1. MgSiO3 in P21: ML-r²SCAN static dielectric constant 5.07
2. Li3BaSrPN4 in P21: ML-r²SCAN static dielectric constant 16.0